Estimates, from a fitted model

ML-estimated C11 [gigapascals]
Cs3ScF6 50
Ba2ErIn3O8 199
Sc2C2O7 (Fd-3m) 259
W0.97Mo0.03B2 618
ZnSO2 (R-3m) 90
NaIn3 47.0
In0.9Pb0.1 47.9
P0.985C1.9N0.1 101
LaTi4FeRh3 198
Sn0.3982Ge0.5974Se 73
Mn0.33Fe0.67 191
CaBi4O11 160
SrYBr2Cl3 49.3
CdAl2 95
FeNiBr 98
Ta0.8924V0.0276As 291